Q: What does ML-r2SCAN meta-GGA give for ZnCl2 (zinc(II) chloride) (space group No. 58)?
A: The r2SCAN band gap without spin-orbit coupling is 4.58 eV.

Q: What does ML-r2SCAN meta-GGA give for AcP5O14 (space group P1)?
A: The r2SCAN band gap without spin-orbit coupling is 6.30 eV.

Task: estimate the ML-r2SCAN meta-GGA result for CsSiF5 (space group No. 123).
Answer: r2SCAN band gap without spin-orbit coupling 7.95 eV

Task: estimate the ML-r2SCAN meta-GGA result for Cs2CdGeBr6 (space group No. 127).
Answer: r2SCAN band gap without spin-orbit coupling 1.06 eV

Q: What does ML-r2SCAN meta-GGA give for C24H18N6 (space group No. 2)?
A: The r2SCAN band gap without spin-orbit coupling is 2.48 eV.

Q: What does ML-r2SCAN meta-GGA give for Ni(BF4)2 (space group No. 12)?
A: The r2SCAN band gap without spin-orbit coupling is 3.69 eV.

Q: What does ML-r2SCAN meta-GGA give for Cs6Sr3Mg7Bi3H17 (space group No. 5)?
A: The r2SCAN band gap without spin-orbit coupling is 2.02 eV.

Q: What does ML-r2SCAN meta-GGA give for Sr2HfTe4 (space group Pbam)?
A: The r2SCAN band gap without spin-orbit coupling is 0.66 eV.

Q: What does ML-r2SCAN meta-GGA give for YSc3S4Cl4 (space group No. 115)?
A: The r2SCAN band gap without spin-orbit coupling is 2.05 eV.

Q: What does ML-r2SCAN meta-GGA give for Zn3SbCl3 (space group No. 6)?
A: The r2SCAN band gap without spin-orbit coupling is 1.20 eV.

Task: estimate the ML-r2SCAN meta-GGA result for Ba3Li3MgCu3Ge5Se17 (space group No. 2).
Answer: r2SCAN band gap without spin-orbit coupling 1.36 eV

Q: What does ML-r2SCAN meta-GGA give for CsIn7O9 (space group No. 59)?
A: The r2SCAN band gap without spin-orbit coupling is 1.56 eV.

Q: What does ML-r2SCAN meta-GGA give for C17H11LaO11 (space group No. 2)?
A: The r2SCAN band gap without spin-orbit coupling is 3.14 eV.

Q: What does ML-r2SCAN meta-GGA give for Cu2V2O7 (copper divanadate) (space group No. 36)?
A: The r2SCAN band gap without spin-orbit coupling is 1.33 eV.

Task: estimate the ML-r2SCAN meta-GGA result for La5IrAs4 (space group No. 87).
Answer: r2SCAN band gap without spin-orbit coupling 0.76 eV

Q: What does ML-r2SCAN meta-GGA give for C14H10IN3O2 (space group No. 2)?
A: The r2SCAN band gap without spin-orbit coupling is 2.26 eV.

Q: What does ML-r2SCAN meta-GGA give for C8H5Cl2NO (space group No. 14)?
A: The r2SCAN band gap without spin-orbit coupling is 3.14 eV.

Q: What does ML-r2SCAN meta-GGA give for Rb2SrCdF6 (space group No. 225)?
A: The r2SCAN band gap without spin-orbit coupling is 5.58 eV.

Q: What does ML-r2SCAN meta-GGA give for NaZnGaSO6 (space group No. 2)?
A: The r2SCAN band gap without spin-orbit coupling is 4.04 eV.

Task: estimate the ML-r2SCAN meta-GGA result for PbZnMgF6 (space group No. 149).
Answer: r2SCAN band gap without spin-orbit coupling 5.17 eV

Task: estimate the ML-r2SCAN meta-GGA result for BaZnOSe (space group No. 62).
Answer: r2SCAN band gap without spin-orbit coupling 2.63 eV

Task: estimate the ML-r2SCAN meta-GGA result for C14H10CdP6O6 (space group No. 15).
Answer: r2SCAN band gap without spin-orbit coupling 3.44 eV

Q: What does ML-r2SCAN meta-GGA give for Rb2LiCoH6 (space group No. 164)?
A: The r2SCAN band gap without spin-orbit coupling is 2.67 eV.

Task: estimate the ML-r2SCAN meta-GGA result for C8H15FN6O4Si (space group No. 2).
Answer: r2SCAN band gap without spin-orbit coupling 3.36 eV